Estimates for ideal, clean interfaces

{"formula": "tetragonal CdAs2(100) with a MAX-phase Ti2GaN(0001) overlayer", "xc": "surrogate r²SCAN+rVV10", "remark": "this method failed a lab check: work of separation", "work of separation W_sep [J m-2]": 3.25}
{"formula": "cubic TiRu(100) with a cubic SrTl(110) overlayer", "xc": "surrogate r²SCAN+rVV10", "work of separation W_sep [J m-2]": 2.54}
{"formula": "body-centered cubic Mo(111) with a body-centered cubic Nb(111) overlayer", "xc": "surrogate r²SCAN+rVV10", "work of separation W_sep [J m-2]": 6.84}
{"formula": "cubic MgAu(111) with a cubic MgPd(110) overlayer", "xc": "surrogate r²SCAN+rVV10", "work of separation W_sep [J m-2]": 2.07}
{"formula": "rutile-type CoF2(100) with a cubic La2O3(110) overlayer", "xc": "surrogate r²SCAN+rVV10", "work of separation W_sep [J m-2]": 1.26}
{"formula": "hexagonal TaB2(10-11) with an orthorhombic Fe3C(110) overlayer", "xc": "surrogate r²SCAN+rVV10", "work of separation W_sep [J m-2]": 3.6}
{"formula": "tetragonal Ca4Sb2O(001) with a tetragonal TaTe4(100) overlayer", "xc": "surrogate r²SCAN+rVV10", "remark": "this method failed a lab check: work of separation", "work of separation W_sep [J m-2]": 0.45}
{"formula": "orthorhombic Te2SO7(010) with a tetragonal CuAu(001) overlayer", "xc": "surrogate r²SCAN+rVV10", "remark": "this method failed a lab check: work of separation", "work of separation W_sep [J m-2]": 0.55}
{"formula": "hexagonal AlN(11-20) with a tetragonal MoO2(101) overlayer", "xc": "surrogate r²SCAN+rVV10", "remark": "this method failed a lab check: work of separation", "work of separation W_sep [J m-2]": 3.27}
{"formula": "tetragonal Ba2CaWO6(112) with a B2 NdZn(110) overlayer", "xc": "surrogate r²SCAN+rVV10", "remark": "this method failed a lab check: work of separation", "work of separation W_sep [J m-2]": 1.5}
{"formula": "Pnma Cr3C2(001) on Pm-3m Fe4N(100)", "xc": "surrogate r²SCAN+rVV10", "work of separation W_sep [J m-2]": 5.65}
{"formula": "Zr(0001) in contact with WSi-ended W5Si3(110) (W5Si3 structure)", "xc": "surrogate r²SCAN+rVV10", "remark": "this method has passed no lab check, and failed one on pairs that react", "work of separation W_sep [J m-2]": 4.33}